## melt-quenched amorphous silicon aluminum oxynitride (Si0.64Al0.36O0.711N0.74)
ML-r2SCAN+rVV10 results
remark: a learned potential made the glass
elastic modulus (E): 178 GPa

## C2/m Zn2V2O7(021) on Imm2 SrSi6N8(110), fit 2
ML-r2SCAN+rVV10 results
remark: this method failed a lab check
interfacial work of separation: 2.26 J/m2

## Co1 N4 O10 Sr8 Te3 [P-1, No. 2]
ML-HSE06 hybrid DFT results
estimated bandgap: 2.34 eV

## Al0.375Ga0.625P0.5Sb0.5/ZnSTe (Te fraction 0.75) heterojunction on a (001) GaSb substrate
ML-HSE06 + SOC results
remark: this method failed a lab check
valence band offset of Al0.375Ga0.625P0.5Sb0.5 with respect to ZnS0.25Te0.75: 0.41 eV